| Compound | Method | Remark | Predicted optical band gap Eg from the Tauc plot [eV] |
|---|---|---|---|
| non-crystalline Ga31As5Se64 | ML-r2SCAN with HSE06's shift | a learned potential made the glass; this method failed a lab check | 1.61 |
| non-crystalline (HfO2)0.88(WO3)0.12 | ML-r2SCAN with HSE06's shift | a learned potential made the glass; this method failed a lab check | 4.26 |
| non-crystalline Ge19Si23Sb39S19 | ML-r2SCAN with HSE06's shift | a learned potential made the glass; this method failed a lab check | 0.43 |
| non-crystalline (ZrO2)0.688(SiO2)0.271(Ta2O5)0.042 | ML-r2SCAN with HSE06's shift | a learned potential made the glass; this method failed a lab check | 5.19 |
| amorphous Sb20Se16Te37Ga27 | ML-r2SCAN with HSE06's shift | a learned potential made the glass; this method failed a lab check | 0.96 |
| non-crystalline Ge10Si17Se73 | ML-r2SCAN with HSE06's shift | a learned potential made the glass; this method failed a lab check | 1.84 |
| non-crystalline Ge3Sb19Te78 | ML-r2SCAN with HSE06's shift | a learned potential made the glass; this method failed a lab check | 0.50 |
| non-crystalline Pb0.54Ba0.46O0.703N0.198 | ML-r2SCAN with HSE06's shift | a learned potential made the glass; this method failed a lab check | 2.43 |
| non-crystalline (Al2O3)0.346(ZrO2)0.496(B2O3)0.158 | ML-r2SCAN with HSE06's shift | a learned potential made the glass; this method failed a lab check | 5.48 |
| amorphous Sn86Nb8Y6 oxide | ML-r2SCAN with HSE06's shift | a learned potential made the glass; this method failed a lab check | 2.73 |
| non-crystalline (Y2O3)0.278(SiO2)0.517(TiO2)0.159(Ta2O5)0.046 | ML-r2SCAN with HSE06's shift | a learned potential made the glass; this method failed a lab check | 4.58 |
| non-crystalline (HfO2)0.57(SiO2)0.43 | ML-r2SCAN with HSE06's shift | a learned potential made the glass; this method failed a lab check | 5.88 |
| non-crystalline Al0.8Hf0.11Y0.09O0.714N0.561 | ML-r2SCAN with HSE06's shift | a learned potential made the glass; this method failed a lab check | 4.20 |
| non-crystalline Ge18Si24Se41S17 | ML-r2SCAN with HSE06's shift | a learned potential made the glass; this method failed a lab check | 1.75 |
| non-crystalline (Ta2O5)0.6(WO3)0.24(GeO2)0.16 | ML-r2SCAN with HSE06's shift | a learned potential made the glass; this method failed a lab check | 4.36 |
| non-crystalline (ZrO2)0.494(La2O3)0.235(TiO2)0.272 | ML-r2SCAN with HSE06's shift | a learned potential made the glass; this method failed a lab check | 4.63 |
| non-crystalline (SnO2)0.566(In2O3)0.258(SiO2)0.176 | ML-r2SCAN with HSE06's shift | a learned potential made the glass; this method failed a lab check | 2.49 |
| non-crystalline Ge28Te44Se28 | ML-r2SCAN with HSE06's shift | a learned potential made the glass; this method failed a lab check | 0.83 |
| amorphous Zr72Al15W13 oxide | ML-r2SCAN with HSE06's shift | a learned potential made the glass; this method failed a lab check | 4.34 |
| non-crystalline (TeO2)0.61(TiO2)0.21(PbO)0.18 | ML-r2SCAN with HSE06's shift | a learned potential made the glass; this method failed a lab check | 3.57 |
| amorphous Si65Al30Zn5 oxide | ML-r2SCAN with HSE06's shift | a learned potential made the glass; this method failed a lab check | 6.05 |
| amorphous Hf69Ti31 oxide | ML-r2SCAN with HSE06's shift | a learned potential made the glass; this method failed a lab check | 4.28 |
| non-crystalline (TiO2)0.73(ZrO2)0.27 | ML-r2SCAN with HSE06's shift | a learned potential made the glass; this method failed a lab check | 4.10 |
| non-crystalline Li23Te66S11 | ML-r2SCAN with HSE06's shift | a learned potential made the glass; this method failed a lab check | 0.81 |
| non-crystalline (Al2O3)0.714(SiO2)0.214(Nb2O5)0.071 | ML-r2SCAN with HSE06's shift | a learned potential made the glass; this method failed a lab check | 4.58 |
| amorphous Ge32Ga24Se44 | ML-r2SCAN with HSE06's shift | a learned potential made the glass; this method failed a lab check | 0.91 |
| non-crystalline (SiO2)0.524(HfO2)0.406(Al2O3)0.07 | ML-r2SCAN with HSE06's shift | a learned potential made the glass; this method failed a lab check | 6.08 |
| non-crystalline (B2O3)0.68(Al2O3)0.32 | ML-r2SCAN with HSE06's shift | a learned potential made the glass; this method failed a lab check | 7.17 |
| non-crystalline (Al2O3)0.623(SrO)0.246(B2O3)0.132 | ML-r2SCAN with HSE06's shift | a learned potential made the glass; this method failed a lab check | 5.75 |
| non-crystalline (TiO2)0.746(Al2O3)0.183(GeO2)0.071 | ML-r2SCAN with HSE06's shift | a learned potential made the glass; this method failed a lab check | 4.13 |
| non-crystalline Ti0.93Zr0.07O1.455N0.364 | ML-r2SCAN with HSE06's shift | a learned potential made the glass; this method failed a lab check | 3.31 |
| non-crystalline (BaO)0.75(Al2O3)0.25 | ML-r2SCAN with HSE06's shift | a learned potential made the glass; this method failed a lab check | 4.55 |